Machine-learning estimates, not calculations

Task: estimate the estimated r2SCAN+rVV10 result for Pm-3m VIr3(110) on P-3m1 Tm2O2S(0001) (remark: this method failed a lab check: work of separation).
Answer: work per unit area to separate the interface into two free surfaces 2.21 J/m²

Q: What does estimated r2SCAN+rVV10 give for the ThRh3(111)/TiSi2(010) [Fddd] interface?
A: The work per unit area to separate the interface into two free surfaces is 4 J/m².

Q: What does estimated r2SCAN+rVV10 give for P63/mmc Hf(10-11) on Fm-3m NiSi2(111)?
A: The work per unit area to separate the interface into two free surfaces is 3.63 J/m².

Task: estimate the estimated r2SCAN+rVV10 result for the LaMg(110)/Bi(0001) interface.
Answer: work per unit area to separate the interface into two free surfaces 1.23 J/m²

Q: What does estimated r2SCAN+rVV10 give for the Pd2B(110)/ZrTe(10-11) interface?
A: The work per unit area to separate the interface into two free surfaces is 2.54 J/m².

Task: estimate the estimated r2SCAN+rVV10 result for Pnma CoB(210) on Fd-3m YPt2(110).
Answer: work per unit area to separate the interface into two free surfaces 3.41 J/m²

Task: estimate the estimated r2SCAN+rVV10 result for Pm-3m TbHg(110) on P42/n Zr3Ge(100).
Answer: work per unit area to separate the interface into two free surfaces 2.72 J/m²

Task: estimate the estimated r2SCAN+rVV10 result for the Hf2S(10-10)/Lu(0001) interface.
Answer: work per unit area to separate the interface into two free surfaces 2.95 J/m²

Task: estimate the estimated r2SCAN+rVV10 result for P63/mmc Zn(0001) on Fm-3m Fe3Al(100).
Answer: work per unit area to separate the interface into two free surfaces 3.08 J/m²

Q: What does estimated r2SCAN+rVV10 give for the Cu2ZnSiTe4(001)/As2O5(100) interface?
A: The work per unit area to separate the interface into two free surfaces is 1.38 J/m².

Q: What does estimated r2SCAN+rVV10 give for Fm-3m Cu(100) on I4/mmm TaNi2(112)?
A: The work per unit area to separate the interface into two free surfaces is 3.5 J/m².

Task: estimate the estimated r2SCAN+rVV10 result for the ScPt3(100)/LaCuOS(102) interface (remark: this method failed a lab check: work of separation).
Answer: work per unit area to separate the interface into two free surfaces 1.81 J/m²

Q: What does estimated r2SCAN+rVV10 give for the Ag(111)/CaGeN2(110) interface (remark: this method failed a lab check: work of separation)?
A: The work per unit area to separate the interface into two free surfaces is 0.94 J/m².

Q: What does estimated r2SCAN+rVV10 give for the TaAs2(20-1)/Ti8Se3(20-1) interface?
A: The work per unit area to separate the interface into two free surfaces is 4.03 J/m².

Task: estimate the estimated r2SCAN+rVV10 result for the NbGa3(001)/FeRh(100) interface.
Answer: work per unit area to separate the interface into two free surfaces 3.59 J/m²

Q: What does estimated r2SCAN+rVV10 give for the orthorhombic CsPbBr3(010)/LaOF(001) interface?
A: The work per unit area to separate the interface into two free surfaces is 0.72 J/m².

Task: estimate the estimated r2SCAN+rVV10 result for the Li(100)/Ru2Si(100) interface.
Answer: work per unit area to separate the interface into two free surfaces 2.84 J/m²

Q: What does estimated r2SCAN+rVV10 give for P4/mmm FePd(001) on F-43m InSb(110) (remark: this method failed a lab check: work of separation)?
A: The work per unit area to separate the interface into two free surfaces is 1.86 J/m².

Task: estimate the estimated r2SCAN+rVV10 result for the Zr3O(11-23)/SrTl(110) interface.
Answer: work per unit area to separate the interface into two free surfaces 1.97 J/m²

Q: What does estimated r2SCAN+rVV10 give for the TaSi2(0001)/ScPt3(111) interface?
A: The work per unit area to separate the interface into two free surfaces is 4.44 J/m².

Task: estimate the estimated r2SCAN+rVV10 result for the AlP(110)/ZnAl2O4(110) interface.
Answer: work per unit area to separate the interface into two free surfaces 1.83 J/m²

Q: What does estimated r2SCAN+rVV10 give for the BaMg2Sb2(0001)/LiOH(001) interface?
A: The work per unit area to separate the interface into two free surfaces is 0.53 J/m².

Q: What does estimated r2SCAN+rVV10 give for the Y2C(0001)/YCu5(10-10) interface?
A: The work per unit area to separate the interface into two free surfaces is 2.72 J/m².

Task: estimate the estimated r2SCAN+rVV10 result for C2/m Pt3Si(110) on Pnma LaRhO3(110) (remark: this method failed a lab check: work of separation).
Answer: work per unit area to separate the interface into two free surfaces 2.65 J/m²